Output of a DFT surrogate for real and hypothetical materials

When NdSb(100) (Fm-3m) deposited on BiN(0001) (P6₃/mmc) is calculated with ML-r²SCAN+rVV10 with HSE06 band edges (remark: this method failed a lab check; 4f levels left out), the Φ_Bn is -0.06 eV.
When CuTe(001) (Pmmn) deposited on Ga₇Te₁₀(01-12) (R32) is calculated with ML-r²SCAN+rVV10 with HSE06 band edges (remark: this method failed a lab check), the Φ_Bn is 1.05 eV.
When TbHg(100) (Pm-3m) deposited on KErS₂(10-14) (R-3m), fit 2 is calculated with ML-r²SCAN+rVV10 with HSE06 band edges (remark: this method failed a lab check; 4f levels left out), the Φ_Bn is 0.23 eV.
When I4/mmm Hf3Te2(001) on P42/mcm AgTaF6(001) is calculated with ML-r²SCAN+rVV10 with HSE06 band edges (remark: this method failed a lab check), the Φ_Bn is 2.11 eV.
When ZrB₁₂(111) (Fm-3m) deposited on Li₃Sb(100) (Fm-3m) is calculated with ML-r²SCAN+rVV10 with HSE06 band edges (remark: this method failed a lab check), the Φ_Bn is 0.87 eV.
When P63/mmc C(0001) on P-3m1 Ba3MgNb2O9(11-20) is calculated with ML-r²SCAN+rVV10 with HSE06 band edges (remark: this method failed a lab check), the Φ_Bn is 1.56 eV.
When Ir(100) (Fm-3m) deposited on Zr₃GeO₈(001) (I-42m) is calculated with ML-r²SCAN+rVV10 with HSE06 band edges (remark: this method failed a lab check), the Φ_Bn is 2.05 eV.
When Bi(01-12) (R-3m) deposited on BAs(100) (F-43m) is calculated with ML-r²SCAN+rVV10 with HSE06 band edges (remark: this method failed a lab check), the Φ_Bn is 1.55 eV.
We ran ML-r²SCAN+rVV10 with HSE06 band edges on Pm-3m NiAl(110) on Pnma CaSnO3(001), fit 3 (remark: this method failed a lab check) and found that its Φ_Bn is 0.35 eV.
When Y₃Ge₄(001) (Cmcm) deposited on CuAlO₂(01-12) (R-3m) is calculated with ML-r²SCAN+rVV10 with HSE06 band edges (remark: this method failed a lab check), the Φ_Bn is 1.10 eV.
We ran ML-r²SCAN+rVV10 with HSE06 band edges on I4/mcm TiSb2(110) on Fd-3m C(111), fit 3 (remark: this method failed a lab check) and found that its Φ_Bn is 4.18 eV.
When LaRu₂(110) (Fd-3m) deposited on ZnSnAs₂(110) (I-42d) is calculated with ML-r²SCAN+rVV10 with HSE06 band edges (remark: this method failed a lab check), the Φ_Bn is 0.20 eV.
When In(001) (I4/mmm) deposited on GeTe(111) (Fm-3m) is calculated with ML-r²SCAN+rVV10 with HSE06 band edges (remark: this method failed a lab check), the Φ_Bn is 0.27 eV.
When P4/mmm MnPt(110) on Pnma Sb2S3(100) is calculated with ML-r²SCAN+rVV10 with HSE06 band edges (remark: this method failed a lab check), the Φ_Bn is 0.76 eV.
We ran ML-r²SCAN+rVV10 with HSE06 band edges on As(0001) (R-3m) deposited on ZnGeO₃(0001) (R-3) (remark: this method failed a lab check) and found that its Φ_Bn is 1.82 eV.
We ran ML-r²SCAN+rVV10 with HSE06 band edges on Zr₅Te₄(100) (I4/m) deposited on Cu₂SiSe₃(010) (Cc) (remark: this method failed a lab check) and found that its Φ_Bn is 0.49 eV.
We ran ML-r²SCAN+rVV10 with HSE06 band edges on Fm-3m NdTe(100) on F-43m BN(110) (remark: this method failed a lab check; 4f levels left out) and found that its Φ_Bn is 1.78 eV.
We ran ML-r²SCAN+rVV10 with HSE06 band edges on PrMg(100) (Pm-3m) deposited on LiTaO₃(11-20) (R3c) (remark: this method failed a lab check; 4f levels left out) and found that its Φ_Bn is 0.50 eV.
We ran ML-r²SCAN+rVV10 with HSE06 band edges on HfB₂(11-20) (P6/mmm) deposited on La₂Si₂O₇(001) (P2₁/c) (remark: this method failed a lab check) and found that its Φ_Bn is 2.91 eV.
When Ti₆O(0001) (P-31c) deposited on MnSe(100) (Fm-3m) is calculated with ML-r²SCAN+rVV10 with HSE06 band edges (remark: this method failed a lab check), the Φ_Bn is 0.62 eV.
We ran ML-r²SCAN+rVV10 with HSE06 band edges on I4/mcm Ta5Si3(110) on F-43m AlP(110) (remark: this method failed a lab check) and found that its Φ_Bn is 0.70 eV.
When CuAl(11-2) (C2/m) deposited on SrHfO₃(001) (Pnma), fit 4 is calculated with ML-r²SCAN+rVV10 with HSE06 band edges (remark: this method failed a lab check), the Φ_Bn is 1.47 eV.
When YGe(010) (Cmcm) deposited on SrZrO₃(100) (Pm-3m), fit 2 is calculated with ML-r²SCAN+rVV10 with HSE06 band edges (remark: this method failed a lab check), the Φ_Bn is 0.65 eV.
We ran ML-r²SCAN+rVV10 with HSE06 band edges on Fm-3m Cu(111) on P21/c ZrO2(110), fit 2 (remark: this method failed a lab check) and found that its Φ_Bn is 1.80 eV.